These calculated values have been blurred a little, so none is exact.

Estimated metastable transition level ε(-1/-2) measured from the VBM for a vacancy on the scandium sublattice in cubic scandia (approximate PBE0): about 2.35 eV.
In the approximate r²SCAN+rVV10 with HSE06 band edges description of Cu3AsS4(110) (Pmn21) covered by Mg2SiO4(100) (Pnma), the conduction band offset ΔEc (positive if lower in Cu3AsS4) is about 4.41 eV.
With exchange and correlation described by approximate r²SCAN+rVV10 with HSE06 band edges, the valence band offset ΔEv (positive if lower in BiClTe) for a BiClTe/HfS3 heterobilayer (remark: this method failed a lab check: barrier for holes) is -0.15 eV.
For a ScNi2Ga/Si(100) Schottky junction (remark: this method failed its lab check), approximate r²SCAN with HSE06 band edges gives the n-type SBH as about -0.26 eV.
For reference, the approximate r²SCAN with HSE06 band edges p-type SBH for a Zr5Ge3/InP(100) Schottky junction (remark: this method failed its lab check) is about 0.59 eV.
